Estimates for ideal, clean interfaces

Crystal; Theory; Remark; Work of separation [J/m²]
CaS(100) on top of SiGe(110); surrogate r2SCAN+rVV10; -; 0.5
Zr(0001) on Nb2O5(110) (B-type pentoxide structure); surrogate r2SCAN+rVV10; this method failed a lab check: a work of adhesion's change between two substrates; 3.3
Cu3VSe4(110) on top of GaSb(110); surrogate r2SCAN+rVV10; -; 0.6
HfTe2(0001) on top of RbNdS2(10-14); surrogate r2SCAN+rVV10; this method failed a lab check: work of separation; 0.3